Surrogate-model predictions for materials that may not exist:

When Cs3H2Br [P-3m1] is calculated with ML-r2SCAN+rVV10, the hole mass is 2.11 m_e.
We ran ML-DFT-r2SCAN on Sr3Au2O6 [I4/mmm] and found that its hole mass is 1.65 m_e.
We ran ML-r2SCAN+rVV10 on Cs2PdI6 [I4/mcm] and found that its hole mass is 0.74 m_e.
We ran ML-DFT-r2SCAN on NaSr4In3N6 [P21] and found that its hole mass is 2.11 m_e.
We ran ML-r2SCAN+U on MnGeO4 [Pmc21] and found that its hole mass is 3.5 m_e.
When Nb6Pt2Se2O21 [P-1] is calculated with ML-DFT-r2SCAN, the hole mass is 6.7 m_e.
When CH2N5Rb [Pnma] is calculated with ML-r2SCAN+rVV10, the hole mass is 12.9 m_e.
We ran ML-r2SCAN+U on NdCrO3 [R-3c] and found that its hole mass is 3.5 m_e.
We ran ML-r2SCAN+rVV10 on GeHAs5O2 [P21] and found that its hole mass is 0.67 m_e.
When C6H11As7O4 [P-1] is calculated with ML-r2SCAN+rVV10, the hole mass is 3.5 m_e.
When KNaCeNpH4F16 [P-1] is calculated with ML-r2SCAN+rVV10, the hole mass is 34 m_e.
We ran ML-r2SCAN+rVV10 on Nb4Se9I4 [P-6] and found that its hole mass is 4.4 m_e.
When C3H5CuO4S [P21/c] is calculated with ML-r2SCAN+rVV10, the hole mass is 8.1 m_e.
When CsRb2LiCl4 [P2/m] is calculated with ML-r2SCAN+rVV10, the hole mass is 3.7 m_e.
When Sr3CaAs2S [R3] is calculated with ML-r2SCAN+rVV10, the hole mass is 1.28 m_e.
We ran ML-DFT-r2SCAN on BaYAgS3 [Cmcm] and found that its hole mass is 0.89 m_e.